ML-r²SCAN with HSE06 band edges predicts that the N self-interstitial in ordered Ga0.5Al0.5N (Pmc21) (remark: further charges may be stable) has a charge-state transition level (+1/0) under the CBM of 2.17 eV.

ML-r²SCAN gives MgHgSi2P4 (I-4) a total intensity of the IR-active modes of 3687 km/mol.

ML-r²SCAN+rVV10 with HSE06 band edges gives Ni on N's site in N2Te3 (C2/m) (remark: further charges may be stable) a charge-state transition level (0/-1) under the CBM of 0.47 eV.

ML-HSE gives FrPaIrO6 (Imma) an estimated smallest valence-to-conduction band separation at the same k-point of 1.47 eV.